The following values are all machine-learning estimates of the named functional's results, rather than calculations or measurements. Some random noise has been added.

[surrogate r2SCAN] The segregation energy (best interface site versus semiconductor bulk, negative values favour pile-up) for the B-on-Si substitution at the junction of Ir (fcc) and SiGe(110) (remark: an idealized interface) is -1.3 eV.
For a single B atom replacing Si at the Si(001) face beneath a layer of Cr3Si (A15) (remark: an idealized interface), we find the surrogate r2SCAN segregation energy per atom (most stable interface position minus a position inside the semiconductor) to be -0.92 eV.
Using surrogate r2SCAN, we find that the segregation energy (dopant energy at the best interface site minus that inside the semiconductor) for the CuSe2 (relaxed from COD 4105298)/Si(001) interface with one In atom in place of a host Si atom (remark: an idealized interface) is -1.97 eV.
Note that the surrogate r2SCAN segregation energy per atom (most stable interface position minus a position inside the semiconductor) for interstitial N at the Ag/Si(110) interface (remark: an idealized interface) is -1.6 eV.
The surrogate r2SCAN data give the interfacial segregation energy for one Li atom in an interstitial position at the plane of contact between Ti2Pd and Ge(111) (remark: an idealized interface) as -0.93 eV.
We consider substitutional Te at the Rh (fcc)/Si(111) interface (remark: an idealized interface), for which the surrogate r2SCAN interface segregation energy (lowest-energy interface site minus semiconductor bulk site) is -1.8 eV.
In this work, the segregation energy per atom (most stable interface position minus a position inside the semiconductor) for a substitutional P atom at the interface of Pt2Ge on Si(001) (remark: an idealized interface) at the surrogate r2SCAN level is -0.74 eV.
This section concerns the Te_Si substitutional defect at the interface of Si(001) with an overlayer of YGa6 (relaxed from COD 1523759) (remark: an idealized interface), whose dopant segregation energy (positive if the dopant prefers the semiconductor interior to every interface site) in surrogate r2SCAN is about -1.8 eV.
The surrogate r2SCAN number for the segregation energy of P occupying one Si site sitting between the ScGa2 film and the Si(001) surface (remark: an idealized interface) is about -0.7 eV.
For the interfacial segregation energy (energy at the preferred interface site, taking the semiconductor interior as zero) of the HfZn2/Si(001) heterointerface hosting the Mn_i defect (remark: an idealized interface), surrogate r2SCAN yields -2.34 eV.
The table lists the surrogate r2SCAN interfacial segregation energy for an interstitial Li atom at the buried interface of Ru (hcp)-covered Ge(001) (remark: an idealized interface) as -0.6 eV.
The surrogate r2SCAN number for the segregation energy (minimum dopant energy over interface sites minus its energy within the semiconductor) of an interface between La (fcc) and Si(001) containing one Cr atom in an interstitial position (remark: an idealized interface) is -1.8 eV.
With the surrogate r2SCAN functional, the interface segregation energy for the B interstitial at the Sc5Si3 (Mn5Si3 type)/Si(111) interface (remark: an idealized interface) works out to -2.65 eV.
The surrogate r2SCAN data give the interface segregation energy for a single Zn interstitial at the interface of Au on Si(001) (remark: an idealized interface) as -2.34 eV.
The surrogate r2SCAN number for the segregation energy (dopant energy at the best interface site minus that inside the semiconductor) of the Cu (fcc)/SiGe(110) interface with an extra Pd atom between lattice sites (remark: an idealized interface) is about -1.6 eV.
